ML estimates for materials that may not exist (not simulated directly):

We ran ML-r²SCAN+rVV10 with HSE06 band edges on Sr on Al's site in Cu2LaAlS4 [I-4] (remark: further charges may be stable) and found that its ε(−/0) − E_v is 0.40 eV. When C at the P position in BeSiAsP [I212121] is calculated with ML-r²SCAN with HSE06 band edges (remark: further charges may be stable), the ε(−/0) − E_v is 0.05 eV. When N on Se's site in Ag2CdSiSe3S [Cm] is calculated with ML-r²SCAN+rVV10 with HSE06 band edges (remark: further charges may be stable), the ε(−/0) − E_v is 0.26 eV. We ran ML-r²SCAN with HSE06 band edges on Cd vacancy in Zn2Cd3TeSe2O2 [P21] (remark: further charges may be stable) and found that its ε(−/0) − E_v is 0.56 eV.